A fitted model's guesses (not simulated directly)

ML-DFT-r2SCAN run on B3Fe8Pt (space group P3m1) finished: crystal density = 8.98 g/cc